Calculated results with some random noise added

polar orthorhombic HfO₂ (Pca2₁), carbon–nitrogen defect pair (C_O–N_O) by approximate HSE (remark: the host may rearrange around C_O(+4)) -> binding energy (positive if they attract) (C_O(+4) + N_O(-1) → C_O–N_O(+3)) 2.19 eV
θ-Al₂O₃, gallium–vacancy defect pair (Ga_Al–V_Al) by approximate HSE (remark: v_Al(+2) can rearrange into a lower defect; the host may rearrange around v_Al(+2)) -> binding energy (positive if they attract) (Fermi level at the valence band's top) -0.91 eV